Surrogate-model predictions

{"formula": "α-quartz SiO2", "case": "Cr_i-Cu_i complex", "xc": "ML-estimated HSE06", "remark": "shallow levels aren't counted", "0/-1 ionization level above the VBM [eV]": 6.1}
{"formula": "hexagonal La2O3", "case": "I_O-Y_La pair", "xc": "ML-estimated HSE06", "remark": "shallow levels aren't counted", "energy of the +7/+5 transition above the valence band top [eV]": 0.09}
{"formula": "wurtzite GaN", "case": "calcium on the gallium site paired with an extra, interstitial iron atom", "xc": "ML-predicted HSE06", "remark": "shallow levels aren't counted", "transition level for +1/0 relative to the VBM [eV]": 1.49}
{"formula": "4H-SiC", "case": "nearest-neighbor pair of a Cl atom at an interstitial site and a K_Si substitution", "xc": "surrogate HSE06", "remark": "shallow levels aren't counted", "thermodynamic charge transition level (-1/-2) from the valence band [eV]": 1.77}
{"formula": "monoclinic HfO2", "sg": "P21/c", "case": "Al on Hf's site next to a vacancy of Hf", "xc": "estimated HSE06", "remark": "shallow levels aren't counted", "transition level above valence band (0/-1) [eV]": 1.23}
{"formula": "diamond cubic Si", "case": "nearest-neighbor pair of Zn at a Si site and Lu replacing a Si atom", "xc": "ML-predicted HSE06", "remark": "shallow levels aren't counted", "E(0/-1) − E_VBM [eV]": 0.53}
{"formula": "cubic Sc2O3", "sg": "Ia-3", "case": "complex of one Br atom in place of a host O atom and one N atom in an interstitial position at nearest-neighbour separation", "xc": "ML-estimated HSE06", "remark": "shallow levels aren't counted", "+2/0 level, VBM-referenced [eV]": 2.34}
{"formula": "beta-Si3N4", "case": "complex of the C-on-N substitution and interstitial Cr at nearest-neighbour separation", "xc": "ML-HSE06", "remark": "shallow levels aren't counted", "position of the +2/+1 level above the VBM [eV]": 1.16}
{"formula": "MgO", "sg": "Fm-3m", "case": "Fe_i interstitial beside a fluorine interstitial", "xc": "ML-HSE06", "remark": "shallow levels aren't counted", "transition level above valence band (+2/+1) [eV]": 1.88}
{"formula": "HfZrO4", "sg": "Pc", "case": "Al on Zr's site next to S on O's site, an ordered alloy", "xc": "ML-estimated HSE06", "remark": "shallow levels aren't counted", "+7/+5 ionization level above the VBM [eV]": 0.83}
{"formula": "rutile SnO2", "sg": "P42/mnm", "case": "first-neighbour pair formed by Zr at a site normally held by Sn and substitutional C on the O site", "xc": "ML-predicted HSE06", "remark": "shallow levels aren't counted", "position of the +4/+2 level above the VBM [eV]": 1.56}
{"formula": "theta-Al2O3", "case": "nearest-neighbour pair of the Ca_Al substitutional defect and P substituting for Al", "xc": "ML-HSE06", "remark": "shallow levels aren't counted", "transition level above valence band (+1/-1) [eV]": 4.82}
{"formula": "InGaZnO4", "sg": "P2/m", "case": "Ti_Zn-W_In complex, an ordered alloy", "xc": "surrogate HSE06", "remark": "shallow levels aren't counted", "thermodynamic +5/+4 level above the valence band [eV]": 1.62}